Output of a DFT surrogate for real and hypothetical materials (not calculations):

ML-r2SCAN with HSE06's shift gives amorphous C53Si47 oxide (remark: a learned potential made the glass; this method failed a lab check) a predicted Tauc gap of 7.28 eV.

ML-r2SCAN+D3 gives amorphous Ge18As13Ga16Se35S18 (remark: a learned potential made the glass) a ΔE_f of -0.31 eV atom⁻¹.

ML-r²SCAN gives Sc2MgGd2SrO8 (space group P-1, No. 2) an electron band mass of 3.6 m_e.

an ML model of the study of a defect (r2SCAN+rVV10, against HSE06's band edges) predicts that a H interstitial (H(i)) in SnGa4Sb2Te (space group I-42m, No. 121) (remark: further charges may be stable) has a defect formation energy at mid-gap under the most favorable growth conditions of 1.76 eV.

ML-HSE predicts that the (0001) surface of LaPb6O7Br (space group P-3m1, No. 164) (from the bulk band edges) has an ionization potential of 6.20 eV.

ML-r²SCAN predicts that amorphous Fe55Mg22Si18P5 oxide (remark: a learned potential made the glass) has a static relative permittivity ε_r of 10.2.

ML-r2SCAN+U gives the Ca–V exchange defect in V2CaS4 (space group P21/c, No. 14) (charge: 0) a swap energy ΔE_swap for two nearby atoms of 1.90 eV.

ML-r2SCAN+rVV10 predicts that Gd3La3Te2O2 (space group P-42m, No. 111) has a shear modulus of elasticity of 33.0 GPa.

ML-r²SCAN predicts that AlIr2La4 (space group Cm, No. 8) has a predicted band gap E_g of 0.00 eV.

ML-HSE06+SOC gives Al0.3125Ga0.6875Sb/In0.8125Ga0.1875As0.4375Sb0.5625 on GaSb(001) (remark: this method failed a lab check) a CBO (In0.8125Ga0.1875As0.4375Sb0.5625 − Al0.3125Ga0.6875Sb) of -0.85 eV.

ML-HSE06+SOC predicts that the GaSb0.4375As0.5625/InAs heterojunction grown on InAs(001) (remark: this method failed a lab check) has a VBO (GaAs0.5625Sb0.4375 − InAs) of 0.45 eV.

ML-r²SCAN predicts that TaSc4Ge2Te (space group P-3m1, No. 164) (remark: without LO-TO splitting) has a highest phonon wavenumber at q = 0 (without LO–TO splitting) of 269 cm-1.